{"formula": "Ti₅Al₂N₃", "sg": "R3̄m, rhombohedral", "case": "(Al_Ti + Ti_Al) defect complex, charge: 0", "xc": "ML-DFT-r2SCAN", "site-exchange energy for two neighboring atoms [eV]": 2.53}
{"formula": "ScHfZr₂N₄", "sg": "R3̄m, rhombohedral", "case": "(Hf_Zr + Zr_Hf) defect complex, charge: 0", "xc": "ML-DFT-r2SCAN", "site-exchange energy for two neighboring atoms [eV]": -0.18}
{"formula": "Zr₅Si₃N", "sg": "P6₃/mcm, hexagonal", "case": "(Si_Zr + Zr_Si) defect complex, charge: 0", "xc": "ML-DFT-r2SCAN", "site-exchange energy for two neighboring atoms [eV]": 5.07}
{"formula": "MgRh₆In₅", "sg": "Cmmm, orthorhombic", "case": "(Rh_Mg + Mg_Rh) defect complex, charge: 0", "xc": "ML-DFT-r2SCAN", "site-exchange energy for two neighboring atoms [eV]": 1.40}
{"formula": "Ag₂FeSiS₄", "sg": "I4̄2m, tetragonal", "case": "(Ag_Fe + Fe_Ag) defect complex, charge: 0", "xc": "ML-DFT-r2SCAN", "site-exchange energy for two neighboring atoms [eV]": 0.27}
{"formula": "Y2Ru5SnSi2", "sg": "P4/mbm", "case": "Ru and Sn on each other's sites, charge: 0", "xc": "ML-DFT-r2SCAN", "site-exchange energy for two neighboring atoms [eV]": 1.54}
{"formula": "Ca2CuIn8", "sg": "P4/mmm", "case": "Cu and In on each other's sites, charge: 0", "xc": "ML-DFT-r2SCAN", "site-exchange energy for two neighboring atoms [eV]": 0.63}
{"formula": "Dy₂Pd₂Pb", "sg": "P4/mbm, tetragonal", "case": "(Pb_Pd + Pd_Pb) defect complex, charge: 0", "xc": "ML-DFT-r2SCAN", "site-exchange energy for two neighboring atoms [eV]": 1.37}
{"formula": "HfZrGa2", "sg": "P4mm", "case": "Hf and Zr on each other's sites, charge: 0", "xc": "ML-DFT-r2SCAN", "site-exchange energy for two neighboring atoms [eV]": 0.02}
{"formula": "Tl₂O₂Se", "sg": "I4/mmm, tetragonal", "case": "(O_Se + Se_O) defect complex, charge: 0", "xc": "ML-DFT-r2SCAN", "site-exchange energy for two neighboring atoms [eV]": 2.66}
{"formula": "Ir3Sb7", "sg": "Im-3m", "case": "Sb and Ir on each other's sites, charge: 0", "xc": "ML-DFT-r2SCAN", "site-exchange energy for two neighboring atoms [eV]": 4.54}
{"formula": "Si(SO4)2", "sg": "C2/m", "case": "Si and S on each other's sites, charge: 0", "xc": "ML-DFT-r2SCAN", "site-exchange energy for two neighboring atoms [eV]": 2.68}
{"formula": "YTi₂Bi₅", "sg": "I4/mmm, tetragonal", "case": "(Y_Ti + Ti_Y) defect complex, charge: 0", "xc": "ML-DFT-r2SCAN", "site-exchange energy for two neighboring atoms [eV]": 0.53}
{"formula": "BaAgCo", "sg": "P4/mmm, tetragonal", "case": "(Ag_Ba + Ba_Ag) defect complex, charge: 0", "xc": "ML-DFT-r2SCAN", "site-exchange energy for two neighboring atoms [eV]": 2.27}
{"formula": "Mg₃Sc(SiO₃)F₇", "sg": "Cmcm, orthorhombic", "case": "(Mg_Sc + Sc_Mg) defect complex, charge: 0", "xc": "ML-DFT-r2SCAN", "site-exchange energy for two neighboring atoms [eV]": 0.77}
{"formula": "ordered In₀.₂₅Ga₀.₇₅Sb", "sg": "P4̄3m, cubic", "case": "(Ga_In + In_Ga) defect complex, charge: 0", "xc": "ML-r2SCAN+rVV10", "site-exchange energy for two neighboring atoms [eV]": -0.12}